Estimates for ideal, clean interfaces

Within surrogate r2SCAN+rVV10, palladium diantimonide (111) (Pa-3) deposited on NbAu2 (10-10) (P6/mmm) is found to have a W_sep of 3.22 J m⁻².